Rough figures, taken from calculations and perturbed at random

Crystal & System & Functional & ΔE_m ([0 0 1] direction) [eV] \\
\hline
zircon-type hafnium silicate & Ga(i) diffusion, q=+1 & approximate r2SCAN meta-GGA & 0.09 \\